{"compound": "TlNbO4", "space_group": "I4_1/amd", "system": "Nb(Tl)", "method": "ML-HSE", "remark": "further charges may be stable", "transition level ε(+/0) measured from the VBM [eV]": 2.95}
{"compound": "Sr3BiN", "space_group": "Pm-3m", "system": "O on Bi's site", "method": "ML-HSE", "remark": "further charges may be stable", "transition level ε(+/0) measured from the VBM [eV]": 0.53}